| Compound | Symmetry | System | Theory | Remark | Result |
|---|---|---|---|---|---|
| Cl5Cs2NbO | I4mm | - | ML-DFT-r2SCAN | - | E_b (hole polaron) 161 meV |
| O4PtRb4 | C2/m | - | ML-DFT-r2SCAN | - | average volume per atom 21.4 A^3/atom |
| Al2CoLi4S8Si | Pccm | - | ML-r²SCAN+rVV10 | - | E(lowest non-FM order) − E(FM) -5 meV per magnetic atom |
| BiIn2GaO6 | P21/m | at 300 K | ML-r²SCAN+rVV10 | - | κ_lat (grain size 100 nm) 3.20 W/m-K |
| Sb2O5 | C2/m | - | ML-r²SCAN+rVV10 | - | valence-band separation E_v1 − E_v2 0.261 eV |
| O3Sb2Se3V | R-3 | - | ML-r²SCAN+U | - | mean phonon frequency 232 cm⁻¹ |
| CdLi2S3SeSn | Cm | Sn monovacancy, Δμ at the growth limit of lowest defect ΔH_f | ML-r²SCAN+rVV10 with HSE06 band edges | further charges may be stable | E_form at the VBM (q = +1) 1.83 eV |
| HfMg3O6 | P2_1/c | - | ML-DFT-r2SCAN | - | K/G 1.98 |
| HfSe7SrTiZr | P2_1/c | - | ML-DFT-r2SCAN | - | minimum phonon thermal conductivity 0.450 W/m-K |
| PdRu2Sc3 | P4/mmm | - | ML-DFT-r2SCAN | - | lowest plasmon excitation energy 11.1 eV |
| In17Mg2 | R-3m | - | ML-DFT-r2SCAN | - | lattice vibrational free energy at 100 K 1.5 meV/atom |
| AgAl3Sb2Se2 | P-4m2 | - | ML-DFT-r2SCAN | - | polaron-renormalized hole effective mass 0.59 m_e |
| CsScTe4P2Se2 | Cm | at 300 K | ML-DFT-r2SCAN | - | κ_lat (grain size 100 nm) 0.412 W/m-K |
| Br4CsCuK | P2_1/m | - | ML-r²SCAN+rVV10 | - | predicted E_g (direct) 0.50 eV |
| Mg2Zn17 | R-3m | - | ML-DFT-r2SCAN | - | imaginary dielectric function ε_2 (interband only) at 2 eV 33.5 |
| AgBaMg2 | P-4m2 | - | ML-DFT-r2SCAN | - | reflectance at a wavelength of 633 nm 64.5 % |